Al₂Ca₄Se₅Te₂ (P4/mbm, no. 127), Mg atom occupying an Al lattice site by ML-r²SCAN+rVV10 with HSE06 band edges (remark: further charges may be stable) → (0/-) charge transition level above the VBM 0.39 eV
β-Al₀.₇₅In₀.₅Ga₀.₇₅O₃/β-AlIn₀.₂₅Ga₀.₇₅O₃ grown on β-Ga₂O₃(2̄01) by an ML model of a dielectric-dependent hybrid with spin–orbit coupling (remark: this method failed a lab check) → conduction band discontinuity ΔEc (positive if higher in β-AlIn₀.₂₅Ga₀.₇₅O₃) 0.43 eV
BiK₃La₃NaO₈ (P1̄, no. 2) by ML-r²SCAN → mh 4.8 m_0
VMnPd3 (C2/c) by ML-r²SCAN → K0 154 GPa
amorphous Ge22As19Se45Te14 by ML-r²SCAN+rVV10 (remark: a learned potential made the glass) → E-modulus 18.0 GPa
a-Ag₄Ge₄₃Te₅₃ (at.%) by ML-r²SCAN with HSE06's shift (remark: a learned potential made the glass; this method failed a lab check) → estimated optical band gap Eg from the Tauc plot 0.31 eV
InGaAs (In content 56.25%)/AlAs grown on InP(001) by ML-HSE06 with spin–orbit coupling (remark: this method failed a lab check) → valence band discontinuity ΔEv (positive if higher in In₀.₅₆₂₅Ga₀.₄₃₇₅As) 0.41 eV
Mg16Sn8Si8AsN31 (P1) by ML-HSEsol → estimated energy gap 2.69 eV
amorphous Hf72Fe28 oxynitride with 20% N by ML-r²SCAN+rVV10 (remark: a learned potential made the glass) → density (d) 8.84 g/cm³
InSb/AlAsSb (Sb content 68.75%) grown on GaSb(001) by ML-HSE06 with spin–orbit coupling (remark: this method failed a lab check) → valence band discontinuity ΔEv (positive if higher in InSb) 0.83 eV
Ca₅ClO₁₂P₃ (P6₃/m, no. 176), Ca vacancy hopping, ion charge: 2, path: the easiest by ML-r²SCAN on a learned potential's paths → migration barrier 1.54 eV
C (P63/mmc), dilute Sc solute on C's site by ML-r²SCAN+rVV10 → solution energy relative to the elemental solute 4.14 eV
Au (111)/ML MoSSe (S side down) contact by ML-r²SCAN+rVV10 → work of adhesion W_adh for rigid separation 0.64 J m-2
a-La₂O₃–SiO₂–TiO₂ (34.2 mol% La₂O₃, 47 mol% SiO₂, 18.8 mol% TiO₂) by ML-HSE06 (remark: a learned potential made the glass) → estimated band gap Eg including band-tail states 5.01 eV
W (Pm3̄n, no. 223), isolated Zn impurity by ML-r²SCAN → solution energy relative to the elemental solute 0.99 eV
C₁₆Cr₁₉Ga₃(0001) (P3̄m1, no. 164) by ML-r²SCAN → WF 4.63 eV